tin dioxide (100)/copper cadmium tin sulfide (001) heterojunction by ML-r2SCAN+rVV10 with HSE06 band edges → valence offset (film less substrate) -2.84 eV
Al₄SnO₇ (Pmn2₁), Mn-for-Al substitution, in the growth that favours it most by ML-r2SCAN with HSE06 band edges (remark: further charges may be stable) → formation energy with Fermi level in mid gap 1.05 eV
YIrFeO₄ (P4₁22) by ML-r2SCAN → shear modulus 45.3 GPa
Mg₅Hf₂N₆ (C2) by ML-HSE06 → estimated band gap 2.56 eV
Li₂BaSn (Cmcm) by ML-r2SCAN → bulk modulus 23.5 GPa
copper containing dissolved iron at 600 kelvin by ML-r2SCAN → free energy of segregation to grain boundaries -0.15 eV
Fr₁₂K₁₈H₅Br₁₅Cl₁₀ (Fdd2) by ML-r2SCAN+rVV10 → hole mass 17.0 m_e
a-B₀.₈La₀.₂O₁.₅/4H-SiC interface by ML-r2SCAN with hybrid band edges (remark: a learned potential made the glass; this method failed a lab check) → electron barrier 2.61 eV